Machine-learning estimates, not calculations

HfO2 (Pca21), one Cr atom in an interstitial position with C on the O sublattice as its nearest neighbour by ML-predicted HSE06 => charge-neutral pair binding energy 3.02 eV